Surrogate-model predictions:

ML-r2SCAN+rVV10 with HSE06 band edges gives a N(S) center in Nb2S9 in P-1 (remark: further charges may be stable) a (0/+1) charge transition level above the VBM of 0.3 eV.